Estimated by a model fitted to DFT

Formula & Symmetry & System & Theory & Remark & Result \\
\hline
germanium & - & magnesium–phosphorus defect pair (Mg$_{Ge}$–P$_{Ge}$) & estimated HSE06 & - & binding energy (positive if they attract) (Mg_Ge(-2) + P_Ge(+1) → Mg_Ge–P_Ge(-1)) 1.09 eV \\
m-zirconium oxide & - & hafnium–selenium defect pair (Hf$_{Zr}$–Se$_{O}$) & surrogate HSE06 & shallow levels aren't counted & transition level above valence band (0/-1) 5.11 eV \\
ferroelectric orthorhombic hafnium dioxide & - & beryllium–hafnium defect pair (Be$_{i}$–Hf$_{i}$) & ML-predicted HSE06 & shallow levels aren't counted & transition level below conduction band (0/-1) 0.98 eV \\
indium gallium zinc oxide & P2/m & boron–sodium defect pair (B$_{In}$–Na$_{i}$), atomically ordered alloy & ML-HSE06 & shallow levels aren't counted & transition level above valence band (+2/+1) 0.09 eV \\
gallium monoarsenide & - & arsenic–cobalt defect pair (As$_{Ga}$–Co$_{i}$) & surrogate HSE06 & - & binding energy (positive if they attract) (between neutral defects) 0.45 eV \\
gallium mononitride & - & lutetium–fluorine defect pair (Lu$_{Ga}$–F$_{i}$) & ML-HSE06 & shallow levels aren't counted & transition level below conduction band (+1/0) 2.62 eV \\
beta-Si3N4 & P63/m & Ga on Si's site next to interstitial O & ML-HSE06 & shallow levels aren't counted & transition level above valence band (0/-1) 0.96 eV \\
Ga2O3 & C2/m & H migration by the interstitial mechanism, β-phase, charge -1 & ML-HSE06 & - & migration barrier 0.99 eV \\
zinc telluride & - & aluminum–silicon defect pair (Al$_{Zn}$–Si$_{Zn}$) & ML-estimated HSE06 & - & binding energy (positive if they attract) (Fermi level at the conduction band's bottom) 0.76 eV \\
2H-MoS2 & P63/mmc & B on Mo's site next to Be on Mo's site & ML-predicted HSE06 & - & binding energy (positive if they attract) (Fermi level at the conduction band's bottom) -1.53 eV \\
zircon-type hafnium(IV) silicate & - & Co$_{i}$ diffusion, q=+2 & estimated r2SCAN & - & migration barrier 0.51 eV \\
α-Al2O3 & R-3c & Sn on Al's site next to a vacancy of Al & ML-HSE06 & - & binding energy (positive if they attract) (Sn_Al(+1) + v_Al(0) → Sn_Al–v_Al(+1)) 0.79 eV \\
elemental silicon & - & iron–sodium defect pair (Fe$_{i}$–Na$_{i}$) & surrogate HSE06 & shallow levels aren't counted & transition level below conduction band (+2/+1) 0.81 eV \\
3C-carborundum & - & silicon-vacancy-assisted migration of silicon-site oxygen, q=+2 & ML-estimated HSE06 & - & migration barrier 7.77 eV \\
h-boron nitride & - & phosphorus–silicon defect pair (P$_{B}$–Si$_{B}$) & surrogate HSE06 & shallow levels aren't counted & transition level below conduction band (+3/+2) 3.99 eV \\
quartz-type germanium oxide & - & copper–lanthanum defect pair (Cu$_{Ge}$–La$_{Ge}$) & surrogate HSE06 & shallow levels aren't counted & transition level above valence band (0/-1) 1.98 eV \\
cubic diamond (carbon) & - & arsenic–gallium defect pair (As$_{C}$–Ga$_{C}$) & ML-estimated HSE06 & - & binding energy (positive if they attract) (As_C(+1) + Ga_C(-1) → As_C–Ga_C(0)) -0.26 eV \\
HfZrO4 & Pc & I on O's site next to Y on Zr's site, an ordered alloy & ML-HSE06 & shallow levels aren't counted & transition level below conduction band (0/-2) 0.63 eV \\
cuprite (dicopper oxide) & - & calcium–titanium defect pair (Ca$_{Cu}$–Ti$_{Cu}$) & surrogate HSE06 & shallow levels aren't counted & transition level above valence band (+1/0) 1.33 eV \\
zinc blende boron monoarsenide & - & chlorine–chlorine defect pair (Cl$_{As}$–Cl$_{As}$) & estimated HSE06 & - & binding energy (positive if they attract) (Cl_As(0) + Cl_As(+1) → Cl_As–Cl_As(+1)) 0.81 eV \\
cubic indium sesquioxide & - & beryllium–manganese defect pair (Be$_{i}$–Mn$_{i}$) & surrogate HSE06 & shallow levels aren't counted & transition level above valence band (+4/+3) 1.25 eV \\
gallium monophosphide & - & potassium–manganese defect pair (K$_{i}$–Mn$_{i}$) & ML-predicted HSE06 & - & binding energy (positive if they attract) (K_i(+1) + Mn_i(+1) → K_i–Mn_i(+2)) -0.08 eV \\
α-quartz silicon(IV) oxide & - & Ge$_{i}$ diffusion, q=+4 & ML-HSE06 & - & migration barrier 0.62 eV \\
rutile tin(IV) oxide & P4$_2$/mnm & zinc–sodium defect pair (Zn$_{Sn}$–Na$_{i}$) & estimated HSE06 & - & binding energy (positive if they attract) (Zn_Sn(-1) + Na_i(+1) → Zn_Sn–Na_i(0)) 0.99 eV \\
zinc-blende SiGe & F-43m & Sn on Ge's site next to interstitial Cu, an ordered alloy & surrogate HSE06 & shallow levels aren't counted & transition level below conduction band (+1/-1) 0.1 eV \\
anatase titanium(IV) oxide & - & silicon–sodium defect pair (Si$_{Ti}$–Na$_{i}$) & ML-estimated HSE06 & - & binding energy (positive if they attract) (Fermi level at the conduction band's bottom) 0.22 eV \\